Properties predicted by machine learning for possibly hypothetical materials.

ML-r²SCAN+rVV10 predicts that CsBiBe2Br8 in No. 148 has an enthalpy of formation of -1.19 eV atom⁻¹.

ML-r²SCAN gives ZrTi2N in No. 194 an enthalpy of formation of -1.02 eV atom⁻¹.